Machine-learning estimates, not calculations

We ran surrogate r²SCAN+rVV10 on P21/c Pd7Se2(001) on R-3m NaYS2(10-14) (remark: this method failed a lab check: work of separation) and found that its ideal work of separation is 1.26 J/m².

We ran surrogate r²SCAN+rVV10 on I4/mmm Pt2Si(100) on a Fm-3m Mg2Sn(110) substrate (remark: this method failed a lab check: work of separation) and found that its ideal work of separation is 2.27 J/m².

We ran surrogate r²SCAN+rVV10 on Pm-3m LaZn(111) on Fm-3m NbC(100) and found that its ideal work of separation is 2.1 J/m².

We ran surrogate r²SCAN+rVV10 on Co(0001) deposited on LiAlO2(100) (remark: this method failed a lab check: a work of adhesion's change between two substrates) and found that its ideal work of separation is 0.7 J/m².